formula	symmetry	case	functional	result
orthorhombic Li2OH2	No. 71	-	ML-DFT-r2SCAN	stiffness coefficient c66 20 GPa
MgAu4Ni2Ga	P4/mmm	-	ML-DFT-r2SCAN	interband ε2 at 1 eV 22
monoclinic La2Sc2CSeS2	No. 10	-	ML-r2SCAN+rVV10	ΘD 404 K
hexagonal CoV3O8	No. 186	-	ML-DFT-r2SCAN	Fermi-level density of states 0.22 per eV per atom
cubic GeTe (100) covered by RbH (100)	-	-	ML-r2SCAN+rVV10 with HSE06 band edges	electron barrier from the substrate into the film 2.5 eV
monoclinic PbCdOI2	No. 14	-	ML-DFT-r2SCAN	energy separation ΔE to the next valence band 0.00 eV
orthorhombic SrNiF4	No. 36	-	ML-r2SCAN+U and HSE06	vibrational frequency with the highest IR intensity 298 1/cm
cubic MnNb4S8	No. 216	-	ML-r2SCAN+rVV10	cohesive energy Ec 5.5 eV per atom
monoclinic Ba2Mn4Ag2N3O8	No. 4	-	ML-r2SCAN+U	estimated band gap volume deformation potential 1.0 eV
monoclinic Ca2Ir2In3Bi	No. 8	-	ML-DFT-r2SCAN	lowest-energy plasmon 13 eV
trigonal BaAuIrO6	No. 149	-	ML-DFT-r2SCAN	longitudinal wave speed cL 4.1 km/s
tetragonal Ta4Mo3Rh	No. 84	-	ML-DFT-r2SCAN	bulk modulus B 247 GPa
monoclinic La4BiPS2	No. 10	-	ML-r2SCAN+rVV10	reflectance at a wavelength of 550 nm 29 %
VRh6Al	P4/mmm	-	ML-DFT-r2SCAN	reflectance at a wavelength of 550 nm 73 %
U3Co4Ge7	I4/mmm	-	ML-DFT-r2SCAN	interband ε2 at 0.5 eV 65
Sc2MnGe2	C2/m	-	ML-DFT-r2SCAN	E_ZPE 34 meV atom⁻¹
YPd2Al3	P6/mmm	-	ML-DFT-r2SCAN	visible light transmission (VLT) through a 10 nm film 41 %
tetragonal Ni3BiN	No. 139	-	ML-r2SCAN+rVV10	ferromagnetic stabilization energy relative to the lowest competing magnetic order -1 meV per magnetic atom
monoclinic AgMgInO3	No. 8	-	ML-r2SCAN+rVV10	valence band DOS mass 5 m₀
orthorhombic Ba2Ni5As4	No. 69	-	ML-DFT-r2SCAN	resistivity–mean free path product (ρλ) 19 ×10⁻¹⁶ Ω m²
Ca3AgIn	Cmcm	-	ML-DFT-r2SCAN	reflectance at a wavelength of 650 nm 73 %
orthorhombic Sr3B2N4	No. 58	T = 300 K	ML-DFT-r2SCAN	phonon thermal conductivity 1.6 W/m-K
trigonal Al5TcO9	No. 147	-	ML-DFT-r2SCAN	volume per atom 9.0 Å^3/atom
orthorhombic Cu4MnFeGe2S8	No. 38	-	ML-r2SCAN shifted to the HSE06 gap	photon energy at which the direct absorption coefficient reaches 1 μm⁻¹ 1.7 eV